Values estimated by a neural network (not simulated directly):

Calculations on amorphous As25Sb5Te70 with ML-HSE (remark: a learned potential made the glass) yield a predicted Eg (without band tails) of 1.22 eV.

Calculations on rhombohedral Sc2MnGeO6 (R3) with ML-r2SCAN+U (remark: without LO-TO splitting) yield a maximum zone-center phonon frequency (no LO-TO splitting) of 665 cm^-1.

With ML-HSE, we obtain for C18H18N2S2 (Cc) a predicted band gap of 3.83 eV.

Calculations on cubic IrH(110) surface (Fm-3m) with ML-r²SCAN yield a work function Φ of 5.16 eV.

With ML-HSE, we obtain for rhombohedral Bi2Mg3Te2Se4(01-12) surface (R-3m) (from the bulk band edges) a valence band maximum below the vacuum level of 5.12 eV.

With ML-r2SCAN+rVV10 with HSE06 band edges, we obtain for Ru(0001) on TiO2(110) (brookite structure) a barrier height ΦBn of 0.54 eV.

Calculations on hexagonal YSr2O3 (P6_3/mmc) with ML-r2SCAN+rVV10 yield a G-modulus of 66 GPa.

With ML-r2SCAN+rVV10 with HSE06 band edges, we obtain for orthorhombic SrCaSi (100) on top of monoclinic LaTaO4 (100) a valence band step from LaTaO4 to SrCaSi of 4.35 eV.

With ML-r2SCAN+rVV10, we obtain for melt-quenched amorphous Ta-Ti-La-O (cation ratio Ta:Ti:La = 55:30:15) (remark: a learned potential made the glass) a density of 6.61 g cm⁻³.

Calculations on monoclinic V2La5O12 (C2) with ML-r2SCAN+U+rVV10 yield an electron effective mass m* of 13.4 mₑ.

With ML-r²SCAN, we obtain for hexagonal PtCo7(30-31) surface (P-6m2) a surface energy of 2.38 J/m^2.

With ML-r2SCAN with HSE06 band edges, we obtain for TaMoN on 4H-SiC(000-1) (remark: this method failed a lab check) a barrier height ΦBn of 1.27 eV.

With ML-r²SCAN, we obtain for the (100) surface of Eu2GaN (Pnma) a surface energy of 0.83 J/m^2.

Calculations on Cu4CrS4 (I-42m) with ML-r²SCAN yield a G-modulus of 32.6 GPa.

With ML-r²SCAN, we obtain for trigonal Ce2O2S (P-3m1) an E_f of -3.42 eV atom⁻¹.

With ML-r2SCAN+rVV10 with HSE06 band edges, we obtain for a trigonal Ti6O (0001)/hexagonal LiNbO2 (0001) Schottky contact (remark: this method failed a lab check) a barrier height ΦBn of 2.13 eV.